Surrogate-model predictions

HfZrO4 [Pc], substitutional B on the Zr sublattice paired with interstitial Na, an ordered alloy; ML-predicted HSE06 (remark: shallow levels aren't counted); transition level below conduction band (+1/0): 4.66 eV